# A fitted model's guesses for materials that may not exist (not first-principles results)

## V(MoO₄)F (P-1)
ML-r2SCAN+U results
mean-field estimate of the ordering temperature: 97 K

## Ca-Mn-Ga compound CaMnGa (Pnma)
ML-r2SCAN meta-GGA results
absorption cross section per unit volume of a small sphere in water from 700 to 1350 nm: 5.0 μm²/μm³